Estimated by a model fitted to DFT

{"compound": "P4/mmm TiAl(110) on Pnma CsPbBr3(010)", "method": "ML-predicted r2SCAN+rVV10", "remark": "this method failed a lab check: work of separation", "work of separation [J/m²]": 0.98}
{"compound": "film of Ni3P(110) on KO(010)", "method": "ML-predicted r2SCAN+rVV10", "remark": "this method failed a lab check: work of separation", "work of separation [J/m²]": 0.57}
{"compound": "film of PtGe2(010) on ZrGe2(021)", "method": "ML-predicted r2SCAN+rVV10", "work of separation [J/m²]": 1.71}
{"compound": "film of LaBi(100) on V5Si3(100)", "method": "ML-predicted r2SCAN+rVV10", "work of separation [J/m²]": 2.34}
{"compound": "film of Ca(100) on Pd3Sn(100)", "method": "ML-predicted r2SCAN+rVV10", "work of separation [J/m²]": 2.96}
{"compound": "P63mc InN(10-10) on Immm Li2PdO2(011)", "method": "ML-predicted r2SCAN+rVV10", "work of separation [J/m²]": 0.98}
{"compound": "P63/mmc Ru2B3(10-12) on P4/mmm TaRu(110)", "method": "ML-predicted r2SCAN+rVV10", "work of separation [J/m²]": 4.93}
{"compound": "film of Po(100) on GdTaO4(001)", "method": "ML-predicted r2SCAN+rVV10", "remark": "this method failed a lab check: work of separation", "work of separation [J/m²]": 0.33}
{"compound": "film of Fe3O4(100) on PdSe2(001)", "method": "ML-predicted r2SCAN+rVV10", "remark": "this method failed a lab check: work of separation", "work of separation [J/m²]": 0.97}
{"compound": "film of Mo(100) on SrPd5(10-10)", "method": "ML-predicted r2SCAN+rVV10", "work of separation [J/m²]": 4.53}
{"compound": "film of Nb2O5(100) on Na3Sb(10-10)", "method": "ML-predicted r2SCAN+rVV10", "work of separation [J/m²]": 0.86}
{"compound": "P63mc CdBr2(0001) [4H polytype] on R-3 MgPSe3(0001)", "method": "ML-predicted r2SCAN+rVV10", "work of separation [J/m²]": 0.18}
{"compound": "film of SrTl(110) on Y2C3(110)", "method": "ML-predicted r2SCAN+rVV10", "work of separation [J/m²]": 1.59}
{"compound": "film of Mo5Si3(100) on Ag(111)", "method": "ML-predicted r2SCAN+rVV10", "work of separation [J/m²]": 2.66}
{"compound": "film of rhombohedral GeTe(11-20) on RbDyO2(10-14)", "method": "ML-predicted r2SCAN+rVV10", "work of separation [J/m²]": 0.49}
{"compound": "film of InAs(110) on Y3TaO7(100)", "method": "ML-predicted r2SCAN+rVV10", "work of separation [J/m²]": 0.84}
{"compound": "film of CoGe(001) on SrCN2(01-12)", "method": "ML-predicted r2SCAN+rVV10", "remark": "this method failed a lab check: work of separation", "work of separation [J/m²]": 1.22}
{"compound": "Al(111)/Mo2B(101) interface", "method": "ML-predicted r2SCAN+rVV10", "remark": "this method has passed no lab check, and failed one on pairs that react", "work of separation [J/m²]": 3.81}
{"compound": "film of TaGe2(10-11) on YGe(001)", "method": "ML-predicted r2SCAN+rVV10", "work of separation [J/m²]": 2.05}
{"compound": "Pm-3m CsPbBr3(100) on R-3m CuCrO2(1-102)", "method": "ML-predicted r2SCAN+rVV10", "work of separation [J/m²]": 0.68}
{"compound": "film of ScSb(100) on Ni3S2(10-11)", "method": "ML-predicted r2SCAN+rVV10", "work of separation [J/m²]": 1.61}
{"compound": "film of CsAgO(110) on LiC(101)", "method": "ML-predicted r2SCAN+rVV10", "work of separation [J/m²]": 0.72}
{"compound": "I4/mcm Ta2Si(101) on Cmcm Zr3AlN(001)", "method": "ML-predicted r2SCAN+rVV10", "work of separation [J/m²]": 3.32}
{"compound": "film of PtTe2(0001) on Li2S(110)", "method": "ML-predicted r2SCAN+rVV10", "remark": "this method failed a lab check: work of separation", "work of separation [J/m²]": 0.31}
{"compound": "Im-3m Ta(111) on C2/m Ni3Sn4(100)", "method": "ML-predicted r2SCAN+rVV10", "work of separation [J/m²]": 4.5}
{"compound": "P4/nmm TmOI(001) on Pnma Ba3GeO(010)", "method": "ML-predicted r2SCAN+rVV10", "work of separation [J/m²]": 0.78}
{"compound": "film of CaCN2(11-20) on AgCl(110)", "method": "ML-predicted r2SCAN+rVV10", "work of separation [J/m²]": 0.71}
{"compound": "film of Pt(111) on Cu3Au(100)", "method": "ML-predicted r2SCAN+rVV10", "work of separation [J/m²]": 4.03}
{"compound": "P63/mmc Ru(0001) on Pm-3m HoRh(111)", "method": "ML-predicted r2SCAN+rVV10", "work of separation [J/m²]": 3.81}
{"compound": "I4/mmm Sr3Ti2O7(001) on F-43m InAs(100)", "method": "ML-predicted r2SCAN+rVV10", "work of separation [J/m²]": 0.65}
{"compound": "film of Ag3Sn(021) on SrCaGe(101)", "method": "ML-predicted r2SCAN+rVV10", "remark": "this method failed a lab check: work of separation", "work of separation [J/m²]": 1.58}
{"compound": "film of Dy(10-10) on VIr3(110)", "method": "ML-predicted r2SCAN+rVV10", "work of separation [J/m²]": 4.91}